Approximate values from a learned model

[ML-r²SCAN+rVV10] rubidium sodium chromium sulfide (RbNaCrS3) [Pca2_1], (010)-oriented surface: ionization energy = 3.94 eV
[ML-r²SCAN+rVV10] F-43m ZnS(111)A on Fd-3m Ge(111) (remark: this method failed a lab check): work of separation = 1.24 J m-2
[ML-r²SCAN+rVV10 with HSE06 band edges] As2Te3(100) (C2/m)/InP(111)A (F-43m) junction, lattice match 3: VBM of As2Te3 relative to InP = 0.02 eV
[ML-r2SCAN] PdGeAs2 [Pbcn], neutral missing Ge atom (VGe), Ge-rich conditions: defect formation energy = 1.73 eV